Machine-learning estimates, not calculations

| Compound | Method | Remark | Result |
|---|---|---|---|
| Pb (001) on top of N-terminated TaN (112̄1) (ε-TaN type) | estimated r²SCAN+rVV10 | this method has passed no lab check, and failed one on pairs that react | interface separation energy 1.12 J/m² |
| Ti (101̄0) [P6₃/mmc] on a La₂O₂Te (101) [I4/mmm] substrate | estimated r²SCAN+rVV10 | this method failed a lab check: work of separation | work of separation per unit area 1.42 J/m² |